crystal; symmetry; case; theory; remark; result
SnSrAsO; No. 186; -; ML-DFT-r2SCAN; -; predicted band-gap energy 0.00 eV
Pt5Pd5Ti2; No. 12; -; ML-DFT-r2SCAN; -; formation energy from the elements -0.59 eV atom⁻¹
In(101) on YAlO3(100) (orthorhombic perovskite structure); -; -; ML-r²SCAN+rVV10 with HSE06 band edges; -; ΦBn 2.94 eV
amorphous As56Sr44 oxide; -; -; ML-DFT-r2SCAN; a learned potential made the glass; predicted band gap (tail states included) 3.48 eV
Be15Ge16AsP32; No. 81; -; ML-DFT-r2SCAN; -; predicted band-gap energy 0.00 eV
TbNiIrRh2; P4/nmm; (112) surface; an ML model of the study of adsorption in HSE06 (starting from r²SCAN+rVV10's structures); -; E_ads of CO (HSE06) -2.49 eV
Ta5MnC6; C2/m; (131) surface; ML-DFT-r2SCAN; -; E_vac − EF 3.67 eV
(10-1) BeZr2Si surface; No. 11; -; ML-DFT-r2SCAN; -; γ_surf 1.79 J/m2
Nb3Sb on ZnO(0001); -; -; ML-r²SCAN with HSE06 band edges; this method failed a lab check; ΦBn -0.58 eV
CaV2O6; C2/m; -; ML-DFT-r2SCAN; -; effective mass of electrons 4.7 m_e
amorphous magnesium zirconium oxynitride (Mg0.78Zr0.22O0.488N0.488); -; -; ML-r²SCAN+rVV10; a learned potential made the glass; density 3.57 g/cm^3
interface between Ni(111) and Ta2O5(111) (B-type pentoxide type); -; -; ML-r²SCAN+rVV10 with HSE06 band edges; -; ΦBn 1.19 eV